Neural-network predictions for possibly hypothetical materials.

According to ML-r2SCAN meta-GGA, CdCoS2 [I-42d] has an electronic permittivity by r2SCAN of 6.7.

At the ML-r2SCAN+rVV10 and HSE06 level, tetragonal In4 Mn1 Te8 Zn1 [P-4] shows an electronic permittivity of 8.

At the ML-r2SCAN meta-GGA level, tetragonal B6 La1 O12 Y1 [P4mm] shows an electronic permittivity by r2SCAN of 3.2.

According to ML-r2SCAN+U and HSE06, monoclinic F7 Fe3 O1 [Cc] has an electronic permittivity of 2.8.

According to ML-r2SCAN meta-GGA, tetragonal Se1 Te1 Zn2 [I-42d] has an electronic permittivity by r2SCAN of 7.2.

At the ML-HSE06 hybrid DFT level, tetragonal Cd2 Se8 Si3 [P-4] shows an electronic permittivity of 5.9.

At the ML-r2SCAN meta-GGA level, tetragonal Be2 Se1 Te1 [P41212] shows an electronic permittivity of 6.1.

According to ML-r2SCAN meta-GGA, rhombohedral Bi2 Cs3 Cu1 S5 [R3m] has an electronic permittivity of 6.8.

According to ML-r2SCAN meta-GGA, rhombohedral B6 O18 Sr7 Zr1 [R3] has an electronic permittivity of 3.0.

At the ML-r2SCAN meta-GGA level, monoclinic Ba5 S3 Te2 [P21] shows an electronic permittivity by r2SCAN of 5.0.

According to ML-HSE06 hybrid DFT, RbCaVO4 [P21/m] has an electronic permittivity of 2.8.

At the ML-r2SCAN and r2SCAN+rVV10 level, ScInS3 [Cmc21] shows an electronic permittivity of 6.3.